Machine-learning estimates, not calculations

compound & symmetry & case & functional & result \\
\hline
rhombohedral YOF & - & Fe(i), q = +3 & ML-HSE06 & kinetic barrier to long-range diffusion 1.56 eV \\
Al2O3 & R-3c & Ni migration by the vacancy mechanism, corundum, on Al's site, paired with a vacancy of Al, charge -2 & ML-r2SCAN & diffusion barrier 2.54 eV \\
TiO2 & - & Zr_i [+2], rutile & estimated HSE06 & migration enthalpy 1.76 eV \\
BN & - & Se_N + V_N complex, q = -2, zinc-blende & surrogate HSE06 & long-range migration barrier 7.53 eV \\
bixbyite In2O3 & - & -1 state of B in interstitial configuration & estimated HSE06 & migration barrier 2.01 eV \\
O2 Zr1 & #137 & interstitial vanadium diffusion, tetragonal, charge state +3 & ML-predicted r2SCAN meta-GGA & migration barrier 2.12 eV \\
HfSiO4 & - & Se_O-V_O pair in charge state +2, zircon-type & ML-HSE06 & rate-limiting migration barrier 3.01 eV \\
Y3Al5O12 & Ia-3d & tantalum migration by the interstitial mechanism, garnet, charge +2 & ML-predicted HSE06 & diffusion barrier 1.45 eV \\
HfO2 & - & Fe interstitial carrying total charge +1, monoclinic & surrogate r2SCAN & migration barrier 2.86 eV \\
La2O3 & P-3m1 & Cl migration by the interstitial mechanism, hexagonal, charge +1 & ML-estimated r2SCAN & hopping barrier for long-range diffusion 1.15 eV \\
SiC & - & mobile interstitial Mn carrying total charge 0, 4H & ML-r2SCAN & diffusion barrier 2.51 eV \\
ZnO & P63mc & -2 state of interstitial S atoms, wurtzite & ML-estimated r2SCAN & migration barrier 1.07 eV \\
GaAs & F-43m & interstitial Fe diffusion, zinc-blende, charge +2 & ML-r2SCAN & hopping barrier for long-range diffusion 0.54 eV \\
HfZrO4 & Pc & migration of interstitial Ta, ordered ferroelectric, charge +3 & surrogate HSE06 & hopping barrier for long-range diffusion 2.24 eV \\
ZnTe & F-43m & As migration by the interstitial mechanism, zinc-blende, charge -1 & ML-predicted HSE06 & migration energy 0.63 eV \\
LaAlO3 & R-3c & Be migration by the interstitial mechanism, rhombohedral, charge +2 & estimated r2SCAN & hopping barrier for long-range diffusion 1.39 eV \\